Neural-network predictions for materials that may not exist (not calculations):

RuSb–4H-SiC(0001) interface by ML-r²SCAN -> interfacial energy σ 1.3 J/m^2
AuGa2 on Si(001), with segregated Sb by ML-r²SCAN -> interfacial energy σ 0.8 J/m^2
TaNi3–c-BN(001) interface by ML-r²SCAN -> interfacial energy σ 4.0 J/m^2
HfGe–BeTe(110) interface by ML-r²SCAN -> interfacial energy σ 0.8 J/m^2